{"formula": "amorphous Ge0.6Al0.4O1.1N0.47 on 4H-SiC", "xc": "ML-r2SCAN with hybrid band edges", "remark": "a learned potential made the glass; this method failed a lab check", "electron barrier [eV]": -0.1}
{"formula": "Cu6Ge5", "sg": "C2/c", "case": "(001) surface", "xc": "ML-DFT-r2SCAN", "surface energy [J/m²]": 0.9}
{"formula": "crystalline V3NbC4/a-ZrO2 gate stack, with 4.5 O/nm² at the interface", "xc": "ML-DFT-r2SCAN", "remark": "a learned potential made the glass; this method failed a lab check", "effective work function [eV]": 3.9}
{"formula": "amorphous Ge–Se–S (5 at.% Ge, 85 at.% Se and 10 at.% S)", "xc": "ML-r2SCAN+D3", "remark": "a learned potential made the glass", "estimated gap without tail states [eV]": 1.7}
{"formula": "Ba2CuTaO6 (barium copper tantalum oxide)", "sg": "Fm-3m", "xc": "ML-r2SCAN+U", "remark": "without LO-TO splitting", "top optical phonon [cm⁻¹]": 742}
{"formula": "Al2SbTe", "sg": "P-3m1", "xc": "ML-DFT-r2SCAN", "mean electron mass [electron masses]": 0.4}
{"formula": "TiZn3/Si (110) Schottky contact", "xc": "ML-DFT-r2SCAN", "interface energy [J/m²]": 0.6}
{"formula": "VWCPd", "sg": "Fm-3m", "xc": "ML-DFT-r2SCAN", "plasma energy in r2SCAN [eV]": 5.0}